These calculated values have been blurred a little, so none is exact

Formula	Symmetry	System	Functional	Result
beta-Ga2O3	C2/m	Zn on Ga's site next to a vacancy of O	approximate HSE06	E_bind for Fermi level in the middle of the gap (positive if bound) 1.03 eV
sapphire (Al2O3)	-	H interstitial complexed with a H interstitial (H(i)–H(i))	approximate HSE06	E_bind for H(i)[+] + H(i)[+] ⇌ (H(i)-H(i))[2+] (positive if bound) 0.39 eV